Rough figures, taken from calculations and perturbed at random.

The approximate HSE06 result for the segregation energy from bulk In₀.₅Ga₀.₅As of silicon incorporated on aluminum, gallium or indium sites at the interface between In₀.₅Al₀.₅As and the In₀.₅Ga₀.₅As(001) substrate (1.44×10¹⁴ per cm²) is about 0.01 eV.
As for Zn in place of Al or Ga at the interface of Al0.5Ga0.5As on GaAs(001) (1.56×10¹⁴ per cm²), the segregation energy from bulk GaAs with approximate HSE06 comes out at about 0.03 eV.
For Sn in place of Ge or Si at the interface of Si0.5Ge0.5 on Si(110) (0.6×10¹⁴ per cm²) (remark: the alloy is an ordered stand-in), we find the approximate r2SCAN segregation energy from bulk Si₀.₅Ge₀.₅ to be about 0.0 eV.
Within the approximate r2SCAN approximation, the segregation energy from bulk In₀.₅Ga₀.₅P for magnesium incorporated on aluminum, gallium or indium sites at the interface between In₀.₅Al₀.₅P and the In₀.₅Ga₀.₅P(001) substrate (0.78×10¹⁴ per cm²) takes the value about 0.0 eV.
Applied to the Si/Si₀.₇₅Ge₀.₂₅(001) heterostructure with Bi replacing an interfacial Ge or Si atom (0.83×10¹⁴ per cm²) (remark: the alloy is an ordered stand-in), approximate r2SCAN gives the segregation energy from bulk Si₀.₇₅Ge₀.₂₅ as 0.01 eV.
The segregation energy from bulk In₀.₂₅Ga₀.₇₅As for substitutional S on the As site at the In₀.₂₅Ga₀.₇₅As/GaAs(001) interface (0.78×10¹⁴ per cm²), according to approximate r2SCAN, is about 0.02 eV.
Checked the approximate r2SCAN segregation energy from bulk AlAs for Cu as an interstitial at the interface of AlAs on GaAs(001) (1.56×10¹⁴ per cm²) and got about 0.00 eV.
If you need the dopant segregation energy (interface minus Ge bulk) for Tl in place of Ge or Si at the interface of Ge on Si(111) (1.95×10¹⁴ per cm²), approximate HSE06 gives about 0.02 eV.
Within the approximate r2SCAN approximation, the segregation energy from bulk In₀.₅Ga₀.₅As for Cu as an interstitial at the interface of In0.5Ga0.5As on InP(001) (0.72×10¹⁴ per cm²) takes the value -0.07 eV.
Density functional theory with approximate HSE06 puts the segregation energy from bulk Si₀.₅Ge₀.₅ for B incorporated on Ge or Si sites at the boundary between the Si₀.₅Ge₀.₅ layer and the underlying Si(001) (1.69×10¹⁴ per cm²) (remark: the alloy is an ordered stand-in) at about 0.05 eV.
Based on approximate HSE06, the dopant segregation energy (interface minus Ge bulk) for Mg substituting for Ge at the interface between GaAs and the Ge(110) substrate (1.46×10¹⁴ per cm²) is estimated at -0.4 eV.
The approximate r2SCAN data give the segregation energy from bulk Si₀.₅Ge₀.₅ for O as an interstitial at the interface of Si0.5Ge0.5 on Ge(001) (1.55×10¹⁴ per cm²) (remark: the alloy is an ordered stand-in) as about -0.01 eV.
Approximate r2SCAN segregation energy from bulk Si₀.₇₅Ge₀.₂₅ for B incorporated on Ge or Si sites at the boundary between the Si₀.₇₅Ge₀.₂₅ layer and the underlying Si(110) (1.19×10¹⁴ per cm²) (remark: the alloy is an ordered stand-in): about 0.02 eV.
The approximate HSE06 value of the segregation energy from bulk Si₀.₅Ge₀.₅ for As in place of Ge or Si at the interface of Si0.5Ge0.5 on Si(110) (1.19×10¹⁴ per cm²) (remark: the alloy is an ordered stand-in) is about -0.03 eV.
